| compound | functional | remark | VBO (Ge − ZnSe0.875Te0.125) [eV] |
|---|---|---|---|
| Ge/ZnSeTe (Te fraction 0.125) heterojunction, (110) orientation, at the in-plane lattice constant of Ge | ML-HSE06 + spin-orbit coupling | this method failed a lab check | 1.29 |